Estimates, from a fitted model

# ML-estimated thermal conductivity [W/(cm K)]; ML-estimated heat of formation [eV per atom]
In3SrRbTe6 | 0.00465 -0.83
ClCs4Cs2AsO4 | 0.0054 -1.71
DyGdLi2F8 | 0.0342 -4.01
HgTm2S4 | 0.0175 -1.73
Sr2Zn3S2O2 | 0.0243 -1.92
LaV3CoS2 | 0.0273 -1.02
CsSb3Cl16 | 0.0081 -0.97
Mg2SiS4 | 0.0245 -1.37
Ni0.86Ge0.14S | 0.058 -0.49
ReBr4 | 0.0133 -0.47
Na3AsSe4 (space group Pmn21, no. 31) | 0.0093 -0.80
Ti2Sm6S7O6 | 0.0160 -2.95
ordered Cs0.5Li0.5I | 0.0057 -1.61
In2Ca3P4 | 0.0259 -0.95
CsPS2 | 0.0108 -0.83
BiTlSeO | 0.0072 -0.74